Estimated by a model fitted to DFT

We ran ML-HSE06 on diffusion of interstitial Ni in zircon-type ZrSiO₄ (space group I4₁/amd, No. 141) (q=+3) and found that its migration barrier is 0.59 eV.
When vacancy-mediated F diffusion on the O sublattice in tetragonal strontium titanate (space group I4/mcm, No. 140) (q=+3) is calculated with ML-estimated r²SCAN, the migration barrier is 0.73 eV.
When the vacancy-Li pair (V_Ga–Li_Ga) in hexagonal gallium nitride is calculated with ML-estimated HSE06, the binding energy (positive if they attract) (Li_Ga(-2) + v_Ga(-1) → Li_Ga–v_Ga(-3)) is -0.49 eV.
We ran estimated HSE06 on the Ti-Mg pair (Ti_Be–Mg_Be) in wurtzite beryllium oxide and found that its binding energy (positive if they attract) (Mg_Be(0) + Ti_Be(0) → Mg_Be–Ti_Be(0)) is 0.34 eV.
We ran ML-estimated r²SCAN on diffusion of interstitial Zn in β-silicon nitride (space group P6₃/m, No. 176) (q=+1) and found that its migration barrier is 0.12 eV.
We ran ML-predicted HSE06 on the H-Ru pair (Hᵢ–Ru_Si) in beta-silicon carbide and found that its binding energy (positive if they attract) (Ru_Si(0) + H_i(-1) → Ru_Si–H_i(-1)) is 0.86 eV.
We ran estimated HSE06 on the Te-O pair (Te_F–O_F) in fluorite calcium fluoride and found that its binding energy (positive if they attract) (Fermi level at the conduction band's bottom) is 0.13 eV.
When Sc on Hf's site next to Te on O's site in HfO2 (space group Pca21) is calculated with ML-estimated HSE06, the binding energy (positive if they attract) (Fermi level at the host's own trapped hole's level) is 1.86 eV.